Surrogate-model predictions

At the ML-predicted HSE06 level, N substituting for O next to substitutional Nb on the Mg sublattice in MgO in Fm-3m shows a binding energy, neutral complex from neutral partners of 4.09 eV. At the ML-estimated HSE06 level, a complex of C on the La site and S replacing an O atom in hexagonal La2O3 shows a binding energy when E_F lies at the conduction band's bottom of 1.58 eV. At the surrogate HSE06 level, a single F atom replacing O next to one Ni atom in an interstitial position in monoclinic ZrO2 shows a Fermi-level-dependent binding energy at the conduction band's bottom of 0.58 eV. According to ML-predicted HSE06, a complex of Mg at a Si site and interstitial Fe in alpha-quartz SiO2 has a complex binding energy, Mg_Si(-2) + Fe_i(0) → Mg_Si–Fe_i(-2) of 0.53 eV. According to surrogate HSE06, the nearest-neighbour pair of the N_i defect and one Ti atom in place of a host Hf atom in HfZrO4 in Pc (an ordered alloy) has a binding energy associated with Ti_Hf(0) + N_i(-1) → Ti_Hf–N_i(-1) of 0.36 eV. At the ML-estimated HSE06 level, interstitial C next to interstitial Cr in β-Si3N4 in P63/m shows a complex binding energy with E_F at the conduction band's bottom of 0.83 eV. At the estimated HSE06 level, P on O's site next to Sr on Si's site in hafnon, HfSiO4 shows a binding energy (Fermi level at the valence band's top) of -0.84 eV. According to ML-HSE06, the first-neighbour pair formed by a single P atom replacing O and Mn substituting for Sc in bixbyite Sc2O3 has a binding energy of the pair in charge state +1 of 1.81 eV.